Neural-network predictions for real and hypothetical materials.

ML-r²SCAN+rVV10 predicts that Ba2CeAg2S5 (C2/m) has a mean lattice thermal conductivity with one isotope of each element at 300 K by the Boltzmann equation in r2SCAN of 1.34 W/(m K).